Approximate values from a learned model for materials that may not exist (not calculations)

Q: What does ML-r2SCAN give for Ti4SiC3 in C222?
A: The shear modulus is 151 GPa.

Q: What does ML-r2SCAN+rVV10 give for a bilayer of TaMnTe3 (remark: this method failed a lab check)?
A: The work of separation is 0.327 J/m².

Task: estimate the ML-r2SCAN+rVV10 result for P63/mmc BN(0001) on Im-3m V(110) (remark: this method failed a lab check).
Answer: work of separation 1.12 J/m²

Q: What does ML-r2SCAN give for the (10-13) surface of KLi2YP2 in P-3m1?
A: The surface energy is 0.66 J/m2.

Q: What does ML-HSE06 give for monoclinic Sn2CrIrO8 in P2?
A: The electronic permittivity is 6.57.

Q: What does ML-r2SCAN+rVV10 give for tetragonal Cs2AsBr5 in I4mm?
A: The hole mass is 2.18 m_e.

Q: What does ML-HSE06 give for a N-for-S substitution (N_S) in hexagonal Rb2S2 in P-62m (remark: further charges may be stable)?
A: The transition level above valence band (0/-1) is 2.39 eV.

Q: What does ML-r2SCAN give for rhombohedral CaAlInCu6 in R-3m?
A: The formation energy is -0.15 eV/atom.

Task: estimate the ML-r2SCAN+rVV10 result for a Sc3InN(111) [Pm-3m]/TaN(100) [Fm-3m] stack (remark: this method failed a lab check).
Answer: work of separation 3.13 J/m²

Task: estimate the ML-r2SCAN result for Y3ScO6 in R3.
Answer: mean electron effective mass 1.14 m_e

Task: estimate the ML-r2SCAN result for crystalline Mo3Ta on top of amorphous ZrO2, with 2 interfacial O atoms per nm² (remark: a learned potential made the glass).
Answer: unrelaxed work of separation 3.09 J/m²

Q: What does ML-r2SCAN give for triclinic MnRu7Br16 in P-1 (remark: without LO-TO splitting)?
A: The highest zone-center phonon frequency is 266 cm-1.

Task: estimate the ML-r2SCAN result for monoclinic ordered Hf0.75Zr0.25Si in Pm.
Answer: predicted band gap 0.00 eV

Task: estimate the ML model of a dielectric-dependent hybrid + spin-orbit coupling result for the β-(Al0.25Ga0.75)2O3/β-Al0.75In0.5Ga0.75O3 interface on β-AlGaO3(−201) (remark: this method failed a lab check).
Answer: electron barrier from the first layer into the second -0.27 eV

Task: estimate the ML-PBEsol result for orthorhombic Mo5Ge in Cmmm.
Answer: phonon-limited resistivity at 300 K 26.3 μΩ cm

Q: What does ML-r2SCAN give for trigonal Nb2MoSe4S2(0001) surface in P3m1?
A: The surface energy is 0.07 J/m2.

Q: What does ML-r2SCAN+rVV10 give for a CoSi2(111) [Fm-3m]/PtP2(110) [Pa-3] stack (remark: this method failed a lab check)?
A: The work of separation is 2.50 J/m².

Task: estimate the ML-r2SCAN result for cubic Fe7Au in Im-3m (remark: without LO-TO splitting).
Answer: highest zone-center phonon frequency 303 cm-1

Q: What does ML-PBEsol give for orthorhombic Bi4TeS2(130) surface in Cmcm?
A: The work function is 4.02 eV.

Task: estimate the ML-r2SCAN result for HoZr4TaGe4 in Pm.
Answer: shear modulus 83 GPa

Task: estimate the ML model of a learned potential result for amorphous TiO2-doped GeO2 (19 mol% TiO2).
Answer: density 3.29 g/cm³

Q: What does ML-HSE06 give for Ge on As's site in ZnAs2 in P43212 (remark: further charges may be stable)?
A: The transition level above valence band (0/-1) is 0.48 eV.

Task: estimate the ML-r2SCAN result for amorphous Ta61Al26Ti13 oxide (remark: a learned potential made the glass).
Answer: static dielectric constant 15.7

Q: What does ML-r2SCAN give for Lu3Si5/O-terminated diamond(110)?
A: The interface energy is -3.51 J/m².